compound & space group & case & theory & remark & result \\
\hline
MgTiMoO4 & P4/m & - & ML-r2SCAN & - & optical dielectric constant calculated with r2SCAN 5.90 \\
Co2Si2N & P-3m1 & Si and N on each other's sites, charge: 0 & ML-r2SCAN & - & site-exchange energy for two neighboring atoms 4.31 eV \\
Al (110)/WSSe monolayer (S side down) junction & - & - & ML-r²SCAN+rVV10 with HSE06 band edges & this method failed a lab check & electron barrier height 0.31 eV \\
Ba9HfMg8In & P-3 & - & ML-r2SCAN & - & bulk modulus B_0 17.5 GPa \\